Machine-learning estimates, not calculations

Task: estimate the surrogate r2SCAN+rVV10 result for Cmcm AgCuS(100) on P63/mmc SrAgP(10-10).
Answer: work per unit area to separate the interface into two free surfaces 0.91 J/m²